Surrogate-model predictions

ML-HSE06 gives a zirconium atom occupying a gallium site beside a Ca_Ga substitution in zinc-blende GaAs a pair binding energy at total charge 0 of 0.3 eV.

estimated HSE06 predicts that Mn atom at an interstitial site carrying total charge +1 in HfO2 (polar orthorhombic) has a migration barrier of 2.33 eV.